These calculated values have been blurred a little, so none is exact.

As for diffusion of the Mg_W-V_W complex in W, the dopant–vacancy binding energy (positive for a bound pair) with approximate r²SCAN comes out at 0.25 eV.
When diffusion of the In_Ir-V_Ir complex in Ir is treated with approximate r²SCAN, the dopant–vacancy binding energy (positive for a bound pair) is 0.27 eV.
Evaluating the dopant–vacancy binding energy (positive for a bound pair) for diffusion of the Zr_Ti-V_Ti complex in hcp Ti (P6_3/mmc) with approximate r²SCAN gives about 0.2 eV.
We consider Mg migration by the vacancy mechanism in Ir (Fm-3m, fcc, on Ir's site, paired with a vacancy of Ir), for which the approximate r²SCAN dopant–vacancy binding energy (positive for a bound pair) is about -0.1 eV.
The table lists the approximate r²SCAN dopant–vacancy binding energy (positive for a bound pair) for diffusion of the Co_Rh-V_Rh complex in Rh as -0.09 eV.
In approximate r²SCAN, the dopant–vacancy binding energy (positive for a bound pair) associated with diffusion of the Nb_Ru-V_Ru complex in Ru is 0.19 eV.
Evaluating the dopant–vacancy binding energy (positive for a bound pair) for diffusion of the Ti_Cu-V_Cu complex in Cu with approximate r²SCAN gives about 0.0 eV.
We report the approximate r²SCAN dopant–vacancy binding energy (positive for a bound pair) for diffusion of the Cr_Al-V_Al complex in Al (remark: The lowest form has the vacancy as far from the guest as the definition allows, so they may repel, and be kept together only by the definition) as about 0.04 eV.
This section concerns diffusion of the Ti_Rh-V_Rh complex in Rh, whose dopant–vacancy binding energy (positive for a bound pair) in approximate r²SCAN is about -0.10 eV.
For reference, the approximate r²SCAN dopant–vacancy binding energy (positive for a bound pair) for diffusion of the Co_W-V_W complex in W is about 0.14 eV.
Turning to diffusion of the Re_Cu-V_Cu complex in Cu (remark: The lowest form has the vacancy as far from the guest as the definition allows, so they may repel, and be kept together only by the definition), the approximate r²SCAN dopant–vacancy binding energy (positive for a bound pair) amounts to about 0.02 eV.
With approximate r²SCAN, the dopant–vacancy binding energy (positive for a bound pair) for diffusion of the Ag_Ti-V_Ti complex in hcp Ti (P6_3/mmc) is 0.20 eV.
The approximate r²SCAN dopant–vacancy binding energy (positive for a bound pair) for diffusion of the Nb_Ni-V_Ni complex in Ni is about 0.13 eV.
The approximate r²SCAN result for the dopant–vacancy binding energy (positive for a bound pair) of diffusion of the Cr_Ti-V_Ti complex in hcp Ti (P6_3/mmc) is about 0.09 eV.
